Approximate values from a learned model (not calculations).

compound; symmetry; case; method; remark; result
In₂Ni₂Au; Pmmn; -; ML-r²SCAN; -; predicted band gap 0.00 eV
melt-quenched amorphous SiTiON (31.5 at.% Si, 2.4 at.% Ti, 62.8 at.% O and 3.3 at.% N); -; -; ML-r²SCAN; a learned potential made the glass; formation energy -2.82 eV/atom
Zn₃Hg₈MgS₁₂; Fmm2; substitutional N impurity at the S site; ML-r²SCAN+rVV10 with HSE06 band edges; further charges may be stable; transition level above valence band (0/-1) 0.33 eV
Ca₃SiO; Imma; substitutional La impurity at the Ca site; ML-HSE06; further charges may be stable; transition level above valence band (+1/0) 0.56 eV